Within ML-r2SCAN+rVV10, Zn (0001) deposited on HfN (110) (rock salt type) (remark: this method failed a lab check) is found to have an interfacial cleavage energy of 2.46 J/m^2.
TiN (001) deposited on OsB$_{2}$ (210) (ruthenium diboride type) was studied in ML-r2SCAN+rVV10 (remark: this method failed a lab check), where its interfacial cleavage energy equals 2.11 J/m^2.
Within ML-r2SCAN+rVV10, Ba (110) deposited on ZnTiO$_{3}$ (0001) (ilmenite type) (remark: this method failed a lab check) is found to have an interfacial cleavage energy of 2.00 J/m^2.
Within ML-r2SCAN+rVV10, TiN (001) deposited on BaF$_{2}$ (110) (fluorite type) (remark: this method failed a lab check) is found to have an interfacial cleavage energy of 0.59 J/m^2.
Within ML-r2SCAN+rVV10, Na(110) on PbWO4(101) (scheelite structure) (remark: this method failed a lab check) is found to have an interfacial cleavage energy of 0.62 J/m^2.
Ag (001) deposited on W$_{5}$Si$_{3}$ (101) (W5Si3 type) was studied in ML-r2SCAN+rVV10 (remark: this method failed a lab check), where its interfacial cleavage energy equals 2.50 J/m^2.
Ni (111) deposited on Ga$_{2}$O$_{3}$ (0001) (corundum structure) was studied in ML-r2SCAN+rVV10 (remark: this method failed a lab check), where its interfacial cleavage energy equals 1.48 J/m^2.
Within ML-r2SCAN+rVV10, Ni (001) deposited on B-terminated NbB$_{2}$ (0001) (aluminium diboride type) (remark: this method failed a lab check) is found to have an interfacial cleavage energy of 4.88 J/m^2.
Within ML-r2SCAN+rVV10, Bi(0001) on Mo2C(101) (ζ-Fe2N structure) (remark: this method failed a lab check) is found to have an interfacial cleavage energy of 1.73 J/m^2.
Within ML-r2SCAN+rVV10, TiAl (101) deposited on B-terminated VB$_{2}$ (0001) (aluminium diboride type) (remark: this method failed a lab check) is found to have an interfacial cleavage energy of 4.79 J/m^2.
Ni (111) deposited on B-terminated NbB$_{2}$ (0001) (aluminium diboride type) was studied in ML-r2SCAN+rVV10 (remark: this method failed a lab check), where its interfacial cleavage energy equals 4.50 J/m^2.
Sr (111) deposited on B$_{2}$O$_{3}$ (01$\bar{1}$1) (trigonal boria type) was studied in ML-r2SCAN+rVV10 (remark: this method failed a lab check), where its interfacial cleavage energy equals 0.68 J/m^2.
Within ML-r2SCAN+rVV10, Ir(001) on AlPO4(10−12) (berlinite structure) (remark: this method failed a lab check) is found to have an interfacial cleavage energy of 0.91 J/m^2.
Hf (0001) deposited on MoSi$_{2}$ (101) (molybdenum disilicide type) was studied in ML-r2SCAN+rVV10 (remark: this method failed a lab check), where its interfacial cleavage energy equals 4.34 J/m^2.
Within ML-r2SCAN+rVV10, Fe (110) deposited on SrMoO$_{4}$ (001) (scheelite type) (remark: this method failed a lab check) is found to have an interfacial cleavage energy of 1.21 J/m^2.
Within ML-r2SCAN+rVV10, Ni(001) on CoSi(001) (FeSi structure) (remark: this method failed a lab check) is found to have an interfacial cleavage energy of 4.30 J/m^2.
Within ML-r2SCAN+rVV10, Pd (001) deposited on KCl (001) (rock salt type) (remark: this method failed a lab check) is found to have an interfacial cleavage energy of 0.59 J/m^2.
Li(110) on Nb2O5(111) (B-type pentoxide structure) was studied in ML-r2SCAN+rVV10 (remark: this method failed a lab check), where its interfacial cleavage energy equals 2.15 J/m^2.
Li(110) on B-ended ScB2(0001) (aluminium diboride structure) was studied in ML-r2SCAN+rVV10 (remark: this method failed a lab check), where its interfacial cleavage energy equals 3.93 J/m^2.
Within ML-r2SCAN+rVV10, Au (111) deposited on ThO$_{2}$ (111) (fluorite type) (remark: this method failed a lab check) is found to have an interfacial cleavage energy of 0.76 J/m^2.
Within ML-r2SCAN+rVV10, Ni(001) on LaScO3(100) (orthorhombic perovskite structure) (remark: this method failed a lab check) is found to have an interfacial cleavage energy of 1.83 J/m^2.
Y(0001) on Si2N2O(010) (sinoite structure) was studied in ML-r2SCAN+rVV10 (remark: this method failed a lab check), where its interfacial cleavage energy equals 3.15 J/m^2.
Al(111) on GeO2(0001) (quartz structure) was studied in ML-r2SCAN+rVV10 (remark: this method failed a lab check), where its interfacial cleavage energy equals 0.45 J/m^2.
Al$_{3}$Sc (111) deposited on NiGe (011) (MnP type) was studied in ML-r2SCAN+rVV10 (remark: this method failed a lab check), where its interfacial cleavage energy equals 2.26 J/m^2.
Within ML-r2SCAN+rVV10, Sc (0001) deposited on ZnAl$_{2}$O$_{4}$ (001) (spinel type) (remark: this method failed a lab check) is found to have an interfacial cleavage energy of 2.36 J/m^2.
Ba (110) deposited on IrO$_{2}$ (100) (rutile type) was studied in ML-r2SCAN+rVV10 (remark: this method failed a lab check), where its interfacial cleavage energy equals 3.70 J/m^2.
Al(001) on Si2N2O(010) (sinoite structure) was studied in ML-r2SCAN+rVV10 (remark: this method failed a lab check), where its interfacial cleavage energy equals 1.89 J/m^2.
Ir (111) deposited on VN (110) (rock salt type) was studied in ML-r2SCAN+rVV10 (remark: this method failed a lab check), where its interfacial cleavage energy equals 3.96 J/m^2.
Bi(0001) on ScPO4(100) (zircon structure) was studied in ML-r2SCAN+rVV10 (remark: this method failed a lab check), where its interfacial cleavage energy equals 0.30 J/m^2.
Within ML-r2SCAN+rVV10, Cu (001) deposited on TiO$_{2}$ (110) (rutile structure) (remark: this method failed a lab check) is found to have an interfacial cleavage energy of 1.36 J/m^2.
Y(0001) on Mo2C(110) (ζ-Fe2N structure) was studied in ML-r2SCAN+rVV10 (remark: this method failed a lab check), where its interfacial cleavage energy equals 3.69 J/m^2.
Na (110) deposited on WO$_{2}$ (111) (tugarinovite type) was studied in ML-r2SCAN+rVV10 (remark: this method failed a lab check), where its interfacial cleavage energy equals 1.36 J/m^2.